About these data: all values are estimated by a machine-learned model of the named method and are neither calculated nor measured. Some random noise has been added.

Note that the ML-hybrid DFT (HSE06) binding energy E_b (> 0 is attractive) for neutral pair from neutral constituents for the Nb_i–Hf_Si pair in zinc blende SiC is 0.64 eV.
For C on Se's site next to interstitial Ag in zinc-blende ZnSe (F-43m), we find the ML-hybrid DFT (HSE06) pair binding energy (neutral defects, energy released on pairing) to be 2.68 eV.
The predicted binding energy of the complex for neutral pair from neutral constituents (positive if bound) for the (Bi_Cd–Cu_Cd) defect complex in zinc blende CdTe (F4̄3m), using ML-hybrid DFT (HSE06), is about 1.5 eV.
If you need the binding energy (positive if they attract) (between neutral defects) for the vacancy–Cu complex (V_Sc–Cuᵢ) in cubic scandium(III) oxide (Ia3̄, #206), ML-hybrid DFT (HSE06) gives 7.4 eV.
Method: ML-hybrid DFT (HSE06); property: binding energy Eb for neutral defects (positive means attraction); structure: the (Bi_Zr–Zn_i) defect complex in HfZrO4 (Pc, compositionally ordered alloy); value: 2.1 eV.
